# Neural-network predictions for possibly hypothetical materials (not simulated directly)

At the ML-DFT-r2SCAN level, a neutral chromium monovacancy in CrMoTe4 [P1, #1] (in the chromium-rich limit) shows an E_f of 2.18 eV.
At the ML-DFT-r2SCAN level, a neutral Sr vacancy in Sr3Sc(BO3)3 [R-3] (Sr-rich) shows an E_f of 10.22 eV.